ML estimates for materials that may not exist.

Compound, Symmetry, Functional, Electron DOS effective mass [m_0]
K6TeO6, Cm, ML-r²SCAN+rVV10, 0.51